compound	theory	interface energy E_int [J m⁻²]
Nb3Ir/CdSe(000-1) metal-semiconductor junction	ML-r²SCAN	0.65
Pd5B2/diamond(001) metal-semiconductor junction	ML-r²SCAN	4.23
HfB2/Cd2SeTe(110) metal-semiconductor junction	ML-r²SCAN	1.66
WB2/BeTe(001) metal-semiconductor junction	ML-r²SCAN	1.91